Estimated by a model fitted to DFT

formula  functional  remark  work of separation [J/m^2]
P4/mbm Nb3B2(100)/R-3m KLaTe2(01-12) stack  estimated r²SCAN+rVV10  this method failed a lab check: work of separation  1.22
I4/mmm NbGa3(001)/P21/c Pd7Se2(10-1) stack  estimated r²SCAN+rVV10  -  3.17
P43212 silica(101)/Fm-3m potassium fluoride (100) stack  estimated r²SCAN+rVV10  -  1
P4/nmm barium hydride chloride (001)/Pnnm calcium chloride (100) stack  estimated r²SCAN+rVV10  -  0.24
I4/m digallium pentatelluride (100)/Fm-3m sodium oxide (111) stack  estimated r²SCAN+rVV10  -  0.31
Fm-3m rhodium(111)/P63/mmc palladium monotelluride (10-10) stack  estimated r²SCAN+rVV10  -  2.4
Pm-3m PdCu3(100)/C2/m Ni3Sn4(100) stack  estimated r²SCAN+rVV10  -  2.88
I4/mmm tungsten disilicide (001)/P213 iron monosilicide (100) stack  estimated r²SCAN+rVV10  this method failed a lab check: work of separation  4.64
Fm-3m yttrium antimonide (100)/P42/mnm ruthenium dioxide (100) stack  estimated r²SCAN+rVV10  -  2.04
Pm-3m PrHg(110)/R-3m antimony(0001) stack  estimated r²SCAN+rVV10  -  1.27
Fd-3m magnesium orthogermanate (110)/Pm-3m scandium fluoride (110) stack  estimated r²SCAN+rVV10  -  2.55
Pmc21 AlInN2(100) [wurtzite (11-20)]/Pnma strontium zinc oxide (001) stack  estimated r²SCAN+rVV10  -  2.49
P4/mbm Ta3B2(110)/P-62m palladium silicide (0001) stack  estimated r²SCAN+rVV10  -  3.95
Pm-3m barium zirconate (100)/C2/c Ba2ZnO3(001) stack  estimated r²SCAN+rVV10  -  1.65
Im-3m Nb(110) on Pnma Co2Si(101)  estimated r²SCAN+rVV10  -  5.21
iron(110)/FeB-structured zirconium monosilicide (111) interface  estimated r²SCAN+rVV10  this method has passed no lab check, and failed one on pairs that react  3.67